Estimated by a model fitted to DFT

{"formula": "Cu2O", "sg": "Pn-3m", "case": "nearest-neighbor pair of a Ni interstitial and interstitial Co", "xc": "ML-predicted HSE06", "remark": "shallow levels aren't counted", "0/-1 thermodynamic level (from VBM) [eV]": 1.89}